{"formula": "AsMgPSi", "sg": "Cc", "case": "magnesium antisite on the silicon site (Mg_Si), growth conditions most conducive to defect formation", "xc": "ML-r²SCAN with HSE06 band edges", "remark": "further charges may be stable", "formation energy for E_F in the middle of the band gap [eV]": 1.88}
{"formula": "calcium ferrite-type In2O4Sr", "xc": "ML-HSE06 hybrid DFT", "predicted VBM–CBM gap [eV]": 3.52}
{"formula": "Cu2InS4Sc", "sg": "I-42m", "case": "copper antisite on the indium site (Cu_In), growth conditions most conducive to defect formation", "xc": "ML-r²SCAN with HSE06 band edges", "remark": "further charges may be stable", "formation energy for E_F in the middle of the band gap [eV]": 0.43}
{"formula": "monolayer BiOBr on TiTe2", "xc": "ML-r²SCAN+rVV10", "ideal work of separation (unrelaxed) [J/m²]": 0.22}
{"formula": "amorphous Si8Te66Se26", "xc": "ML-r²SCAN+D3", "remark": "a learned potential made the glass", "formation energy [eV/atom]": 0.02}
{"formula": "a-HfO2 with an Al3Pt overlayer", "xc": "ML-r2SCAN meta-GGA", "remark": "a learned potential made the glass", "work of separation W_sep without relaxation [J/m²]": 2.19}
{"formula": "MgSc2Se4", "sg": "Fd-3m", "case": "carbon incorporated on the selenium sublattice (C_Se), growth conditions most conducive to defect formation", "xc": "ML-r²SCAN with HSE06 band edges", "remark": "further charges may be stable", "formation energy for E_F in the middle of the band gap [eV]": 3.47}
{"formula": "GeP2Se6", "sg": "R3", "case": "selenium interstitial (Se_i)", "xc": "ML-DD-RSH-CAM", "remark": "further charges may be stable", "acceptor ionization energy (0/−) [eV]": 1.38}